Predictions of a model fitted to DFT for materials that may not exist (not calculations):

| Compound | Space group | Case | Theory | Remark | Result |
|---|---|---|---|---|---|
| weberite-type calcium pyroantimonate | - | - | ML-r²SCAN | - | effective mass of the electron polaron 0.55 mₑ |
| Bi₄ScZr₈O | No. 74 | - | ML-r2SCAN+rVV10 | - | mass per unit volume 8.79 g/cc |
| TcIn₁₄FeO₂₄ | No. 2 | - | ML-HSE06 | - | predicted lowest direct bandgap 1.56 eV |
| Sn₁₅CuGa₂ | No. 2 | - | ML-r²SCAN | - | ρ × λ (worst axis) 18.7 ×10⁻¹⁶ Ω m² |
| Ba₃NaSbO₆ | No. 167 | at 300 K | ML-r²SCAN | - | cutoff frequency for 50% of the phonon heat transport 49.1 cm⁻¹ |
| LaAsO | I4/mmm | - | ML-r²SCAN | - | reflectivity for light of wavelength 450 nm 26.9 % |
| Cr2MnGeO6 | P21/c | at 300 K | ML-r2SCAN+U | - | median group velocity of heat-carrying phonons 4.01 km/s |
| Hg₂Y | No. 191 | - | ML-r²SCAN | - | elastic constant C11 146 GPa |
| amorphous Si53B32Ba15 oxide | - | - | ML-r2SCAN+rVV10 | a learned potential made the glass | average bond length 1.886 angstrom |
| MgCoSc₂ | No. 225 | - | ML-r²SCAN | - | μ_0M 0.021 T |
| Lu₃Th₇Si₇Pt₈ | No. 8 | - | ML-r²SCAN | - | ε_2 at 1.25 eV excluding the intraband (Drude) term 22.2 |
| PtAc₆Te₅ | No. 12 | - | ML-r²SCAN | - | real part ε_1 of the complex permittivity for 633 nm light 1.7 |
| La2CdPdO6 | P21/c | - | ML-r2SCAN shifted to the HSE06 gap | - | optical birefringence (λ → ∞) 0.037 |
| amorphous As39Se61 | - | - | ML-r2SCAN+rVV10 | a learned potential made the glass | mean coordination number 2.4 |
| olivine-type lithium manganese arsenate | - | - | ML-r2SCAN+U | - | largest local spin moment inside an integration sphere 4.25 Bohr magnetons |
| AgPtMgSc | No. 216 | - | ML-r²SCAN | - | Q_LSP (−ε′/ε″) at 633 nm 0.98 |
| Mn₄O₉P₂ | No. 14 | - | ML-r2SCAN+U | - | net spin moment 0.000 Bohr magnetons per atom |
| Be₂TaCa | No. 123 | - | ML-r²SCAN | - | atomization energy per atom with SOC 4.15 eV per atom |
| Ba₁₃Fe₃ | No. 38 | - | ML-r²SCAN | - | highest magnetic moment on any atom 2.34 Bohr magnetons |
| VCsB₂O₆ | No. 36 | - | ML-r²SCAN | - | elastic constant C11 111 GPa |
| Fe₃Co₂B₆ | No. 65 | - | ML-r²SCAN | - | D(E_F) 0.394 per eV per atom |
| GaZn₃Ni₈Pt₄ | No. 221 | - | ML-r²SCAN | - | D(E_F) 0.65 per eV per atom |
| Sn₁₀Ag₂Li₃Te₁₅ | No. 10 | - | ML-r2SCAN+rVV10 | - | ρ_0λ product 43.8 ×10⁻¹⁶ Ω m² |
| Mg₆AuPt₂ | No. 164 | - | ML-r²SCAN | - | average interband contribution to Im(ε) in the 800–2500 nm range 37.0 |